Surrogate-model predictions

HfO2 (space group Pca21), Se_O–Na_i pair by surrogate HSE06 (remark: shallow levels aren't counted) => transition level above valence band (+5/+3) 0.91 eV